Machine-learning estimates, not calculations

Compound & Symmetry & Case & Functional & Remark & Result \\
\hline
rhombohedral perovskite AlLaO3 & - & (Ga_Al–F_i) defect complex & ML-estimated DFT-HSE06 & shallow levels aren't counted & Ec − ε(0/-) 4.4 eV \\
Al2O3 & R-3c & Cu migration by the vacancy mechanism, corundum, on Al's site, paired with a vacancy of Al, charge -5 & ML-predicted DFT-r2SCAN & - & migration barrier 2.26 eV \\
Si2N2O & Cmc21 & Y on Si's site next to a vacancy of O & ML-DFT-HSE06 & shallow levels aren't counted & Ec − ε(-/2-) 0.2 eV \\
TeZn & - & migration of the Br interstitial, q=+1 & estimated DFT-r2SCAN & - & migration barrier 0.87 eV \\
monoclinic O2Zr & - & (Ta_Zr–Te_O) defect complex & estimated DFT-HSE06 & shallow levels aren't counted & Ec − ε(+/0) 0.81 eV \\
CSi & P63mc & migration of the vanadium interstitial, 4H, q=-1 & surrogate DFT-HSE06 & - & migration barrier 2.93 eV \\
c-In2O3 & - & (Se_O–V_In) defect complex & estimated DFT-HSE06 & shallow levels aren't counted & ε(+/-) − Ev 2.3 eV \\
cassiterite (O2Sn) & - & (Si_Sn–Y_Sn) defect complex & ML-predicted DFT-HSE06 & - & complex binding energy (energy cost of separating the pair) for (Si_Sn–Y_Sn)⁺ from Si_Sn⁺ + Y_Sn⁰ 0.95 eV \\
zircon (O4SiZr) & - & (Br_O–Hf_Si) defect complex & surrogate DFT-HSE06 & - & complex binding energy (energy cost of separating the pair) for EF = Ev + Eg/2 0.27 eV \\
Ge & - & (Sb_Ge–N_i) defect complex & ML-DFT-HSE06 & - & complex binding energy (energy cost of separating the pair) for (Sb_Ge–N_i)⁺ from Sb_Ge⁺ + N_i⁰ 0.21 eV \\
monoclinic Ga2O3 & - & (Li_Ga–Cr_i) defect complex & estimated DFT-HSE06 & - & complex binding energy (energy cost of separating the pair) for (Li_Ga–Cr_i)²⁺ from Li_Ga⁻ + Cr_i³⁺ 3.28 eV \\
ferroelectric orthorhombic HfO2 & - & (Ca_Hf–N_O) defect complex & surrogate DFT-HSE06 & shallow levels aren't counted & ε(+/0) − Ev 2.14 eV \\
β-Si3N4 & P63/m & Sn on Si's site next to Sn on Si's site & surrogate DFT-HSE06 & - & complex binding energy (energy cost of separating the pair) for (Sn_Si–Sn_Si)²⁻ from Sn_Si²⁻ + Sn_Si⁰ 0.15 eV \\
Al5O12Y3 & Ia-3d & migration of the N interstitial, garnet, q=+1 & ML-predicted DFT-r2SCAN & - & migration barrier 1.22 eV \\
hexagonal La2O3 & P-3m1 & (Ga_La–P_O) defect complex & ML-predicted DFT-HSE06 & - & complex binding energy (energy cost of separating the pair) for (Ga_La–P_O)⁷⁺ from Ga_La⁰ + P_O⁷⁺ 1.66 eV \\
2H-MoS2 & - & (C_S–F_i) defect complex & ML-predicted DFT-HSE06 & - & complex binding energy (energy cost of separating the pair) for p-type limit, EF = Ev 0.65 eV \\
AsGa & - & (Be_Ga–Cl_As) defect complex & ML-predicted DFT-HSE06 & shallow levels aren't counted & ε(+/-) − Ev 1.21 eV \\
SiGe & F-43m & Al migration by the interstitial mechanism, ordered zinc-blende, charge +3 & ML-predicted DFT-r2SCAN & - & migration barrier 0.93 eV \\
cubic Y2O3 & Ia-3 & Si on Y's site next to interstitial Li & ML-DFT-HSE06 & shallow levels aren't counted & ε(-/2-) − Ev 5.2 eV \\
InP & - & (Fe_In–Ge_In) defect complex & surrogate DFT-HSE06 & shallow levels aren't counted & ε(+/0) − Ev 0.42 eV \\
cuprite (Cu2O) & - & (Na_Cu–Zr_Cu) defect complex & ML-estimated DFT-HSE06 & - & complex binding energy (energy cost of separating the pair) for n-type limit, EF = Ec 0.09 eV \\
BeO & P63mc & migration of the Ta interstitial, wurtzite, q=+3 & ML-estimated DFT-HSE06 & - & migration barrier 2.19 eV \\
C & Fd-3m & O on C's site next to interstitial Li & ML-DFT-HSE06 & - & complex binding energy (energy cost of separating the pair) for neutral pair from neutral constituents 4.55 eV \\
HfO4Zr & Pc & (Sc_Hf–Si_Zr) defect complex, ordered mixed crystal & estimated DFT-HSE06 & shallow levels aren't counted & ε(2-/3-) − Ev 5.23 eV \\
quartz (O2Si) & P3221 & (Ca_Si–Cu_i) defect complex & ML-estimated DFT-HSE06 & shallow levels aren't counted & ε(2+/+) − Ev 0.5 eV \\
α-quartz GeO2 & - & (Y_Ge–Zn_Ge) defect complex & ML-DFT-HSE06 & - & complex binding energy (energy cost of separating the pair) for (Y_Ge–Zn_Ge)³⁻ from Y_Ge⁻ + Zn_Ge²⁻ -1.3 eV \\
MgO & - & migration of the Ti interstitial, q=0 & ML-predicted DFT-r2SCAN & - & migration barrier 0.55 eV \\
2H-WS2 & P63/mmc & Mo on W's site next to Ni on W's site & ML-predicted DFT-HSE06 & - & complex binding energy (energy cost of separating the pair) for (Mo_W–Ni_W)⁰ from Mo_W⁰ + Ni_W⁰ -0.14 eV \\
CuAu-type As2GaIn & - & (Y_In–V_In) defect complex, ordered mixed crystal & estimated DFT-HSE06 & - & complex binding energy (energy cost of separating the pair) for neutral pair from neutral constituents 0.23 eV \\
cubic AsB & - & (K_B–K_i) defect complex & surrogate DFT-HSE06 & shallow levels aren't counted & ε(+/0) − Ev 0.54 eV \\
AlN & - & (Fe_Al–Se_N) defect complex & surrogate DFT-HSE06 & - & complex binding energy (energy cost of separating the pair) for (Fe_Al–Se_N)²⁺ from Fe_Al⁺ + Se_N⁺ 0.08 eV \\
BN & F-43m & migration of the Se interstitial, zinc-blende, q=0 & ML-predicted DFT-r2SCAN & - & migration barrier 2.42 eV \\